Estimates, from a fitted model

Columns: ML-estimated mean atomic volume [Å³]; ML-estimated heat of formation [eV/atom]; ML-estimated highest phonon frequency [meV]
Ni4GeSe6 18.0, -0.37, 34
intermetallic Tb5In4Ir3 23, -0.76, 24
GdCaO4 (gadolinium calcium oxide) 13.7, -2.8, 98
LiSm2RuO6 (lithium samarium ruthenium oxide) 11.7, -2.7, 89
KSr2SiHO4 15.0, -2.7, 220
SiGe6O8 16.0, -1.7, 110
C6H5AsN2S1.8O0.2 12.7, 0.12, 400
Ba4RuO6 (barium ruthenium oxide) 17.2, -2.5, 74
Ti5Si3B 14.2, -0.8, 72
Ca2MgS3 (calcium magnesium sulfide) 21, -2.2, 41
DyLaCr2O6 (dysprosium lanthanum chromium oxide) 11.4, -3.2, 90
K2ZrPbSe4 29, -1.3, 28
Gd3Li3O25P7Rb3 13.9, -2.9, 140
intermetallic Co3Pd 12.1, -0.03, 32
CaPH3S4 17.8, -0.75, 210
Sr11H9Cl2S2 22, -1.2, 87
CrRbSeO3F3 15.8, -2.1, 110
Ca2LaTaO6 (calcium lanthanum tantalum oxide) [P2_1/c, No. 14] 13.8, -3.5, 95
Sn2Ge 30, 0.01, 29
Ti3ZnO 13.7, -1.3, 64
NaH2P3O9 12.0, -2.2, 260
B4Fe3HoO12 9.8, -2.5, 160
Nb2S4V 17.1, -1.3, 53
V2Cu3Rb2H2S10 21, -0.75, 140